Machine-learning estimates, not calculations

## diamond (C), nearest-neighbour pair of an interstitial Ni atom and one Sb atom in place of a host C atom
ML-predicted HSE06 results
binding energy associated with Sb_C(+1) + Ni_i(-1) + e⁻ → Sb_C–Ni_i(-1): 2.17 eV

## β-Si3N4 (P63/m), H_i defect adjacent to the Mn_i defect
ML-predicted HSE06 results
binding energy (positive if they attract) (H_i(+1) + Mn_i(+2) → H_i–Mn_i(+3)): -1.16 eV

## bixbyite In2O3, La on In's site next to Mg on In's site
ML-estimated HSE06 results
binding energy at E_F = the host's own trapped hole's level: 0.4 eV

## wurtzite GaN, Hf-on-Ga substitution and interstitial Be on neighbouring sites
ML-predicted HSE06 results
binding energy in the neutral charge state: -0.18 eV